formula  theory  remark  predicted Tauc gap [eV]
Nb0.67Y0.2Si0.13Ox glass  ML-r2SCAN with HSE06's shift  a learned potential made the glass; this method failed a lab check  4.35
Ge–Te–S glass (4 at.% Ge, 37 at.% Te and 59 at.% S)  ML-r2SCAN with HSE06's shift  a learned potential made the glass; this method failed a lab check  0.92
gallium boron oxynitride glass (Ga0.66B0.34O0.237N0.842)  ML-r2SCAN with HSE06's shift  a learned potential made the glass; this method failed a lab check  3.27
amorphous Sb25Ge6S63Se6  ML-r2SCAN with HSE06's shift  a learned potential made the glass; this method failed a lab check  1.84
amorphous B79Al12Si9 oxide  ML-r2SCAN with HSE06's shift  a learned potential made the glass; this method failed a lab check  7.69
amorphous Al89Hf11 oxynitride with 48% N  ML-r2SCAN with HSE06's shift  a learned potential made the glass; this method failed a lab check  4.19
As–Sb–S glass (22 at.% As, 28 at.% Sb and 50 at.% S)  ML-r2SCAN with HSE06's shift  a learned potential made the glass; this method failed a lab check  1.49
Ge–Se–S glass (24 at.% Ge, 59 at.% Se and 17 at.% S)  ML-r2SCAN with HSE06's shift  a learned potential made the glass; this method failed a lab check  1.87
Sb–Te–Se glass (26 at.% Sb, 55 at.% Te and 19 at.% Se)  ML-r2SCAN with HSE06's shift  a learned potential made the glass; this method failed a lab check  0.64
TiSiAlOx glass (Ti:Si:Al = 79:11:10)  ML-r2SCAN with HSE06's shift  a learned potential made the glass; this method failed a lab check  4.10
amorphous Si34Hf4Te62  ML-r2SCAN with HSE06's shift  a learned potential made the glass; this method failed a lab check  1.20
Si0.54P0.29Ge0.17Ox glass  ML-r2SCAN with HSE06's shift  a learned potential made the glass; this method failed a lab check  6.02
amorphous Ti48Sn2S50  ML-r2SCAN with HSE06's shift  a learned potential made the glass; this method failed a lab check  2.59
Pb–Si–S glass (28 at.% Pb, 27 at.% Si and 45 at.% S)  ML-r2SCAN with HSE06's shift  a learned potential made the glass; this method failed a lab check  1.55
barium yttrium silicon oxynitride glass (Ba0.5Y0.31Si0.19O0.819N0.351)  ML-r2SCAN with HSE06's shift  a learned potential made the glass; this method failed a lab check  3.09
amorphous Zr71Ga29 oxide  ML-r2SCAN with HSE06's shift  a learned potential made the glass; this method failed a lab check  5.11
Ta0.52Bi0.27Sn0.11La0.1Ox glass  ML-r2SCAN with HSE06's shift  a learned potential made the glass; this method failed a lab check  4.18
hafnium aluminum zirconium oxynitride glass (Hf0.71Al0.19Zr0.1O0.972N0.622)  ML-r2SCAN with HSE06's shift  a learned potential made the glass; this method failed a lab check  3.50
HfGeOx glass (Hf:Ge = 54:46)  ML-r2SCAN with HSE06's shift  a learned potential made the glass; this method failed a lab check  5.11
Hf0.74Y0.16Zn0.1Ox glass  ML-r2SCAN with HSE06's shift  a learned potential made the glass; this method failed a lab check  5.37
In–As–Se glass (17 at.% In, 7 at.% As and 76 at.% Se)  ML-r2SCAN with HSE06's shift  a learned potential made the glass; this method failed a lab check  1.33
Ge–Sb–Te glass (25 at.% Ge, 8 at.% Sb and 67 at.% Te)  ML-r2SCAN with HSE06's shift  a learned potential made the glass; this method failed a lab check  0.51
Ge–Sb–Te glass (13 at.% Ge, 53 at.% Sb and 34 at.% Te)  ML-r2SCAN with HSE06's shift  a learned potential made the glass; this method failed a lab check  0.29
Ti0.45Ta0.34Nb0.21Ox glass  ML-r2SCAN with HSE06's shift  a learned potential made the glass; this method failed a lab check  4.18
amorphous Zr48Ba42Si7Cu3 oxide  ML-r2SCAN with HSE06's shift  a learned potential made the glass; this method failed a lab check  5.05
Si–As–Se glass (22 at.% Si, 19 at.% As and 59 at.% Se)  ML-r2SCAN with HSE06's shift  a learned potential made the glass; this method failed a lab check  2.08
amorphous Al50Zr39Hf11 oxide  ML-r2SCAN with HSE06's shift  a learned potential made the glass; this method failed a lab check  5.42
AlGaHfSiOx glass (Al:Ga:Hf:Si = 86:5:6:3)  ML-r2SCAN with HSE06's shift  a learned potential made the glass; this method failed a lab check  5.60
amorphous Mo oxynitride with 82% N  ML-r2SCAN with HSE06's shift  a learned potential made the glass; this method failed a lab check  2.64
AlTaOx glass (Al:Ta = 78:22)  ML-r2SCAN with HSE06's shift  a learned potential made the glass; this method failed a lab check  5.07
yttrium aluminum oxynitride glass (Y0.85Al0.15O0.6N0.6)  ML-r2SCAN with HSE06's shift  a learned potential made the glass; this method failed a lab check  3.10
Si0.56Al0.39P0.05Ox glass  ML-r2SCAN with HSE06's shift  a learned potential made the glass; this method failed a lab check  6.58